Sc3Al5O12 (space group Ia-3d), Br on O's site, in the growth that favours it most by ML-r2SCAN with HSE06 band edges (remark: further charges may be stable) → midgap formation energy 2.3 eV
glassy boron tantalum oxide (Ta/(B+Ta) = 0.4) by ML-DFT-r2SCAN (remark: a learned potential made the glass) → total dielectric constant (electronic + ionic) 9
Ag₃In/Al₂O₃ by ML-DFT-r2SCAN (remark: a learned potential made the glass; this method failed a lab check) → effective workfunction Φ_eff 4.0 eV
Hf₂IrRu (space group P4/mmm, tetragonal) by ML-DFT-r2SCAN → predicted electronic band gap 0.0 eV